Machine-learning estimates, not calculations

ML-estimated r2SCAN+rVV10 predicts that orthorhombic RuB$_2$(001) deposited on 4H SiC(11$\bar{2}$0) (remark: this method failed a lab check: work of separation) has a work of separation of 2.99 J/m².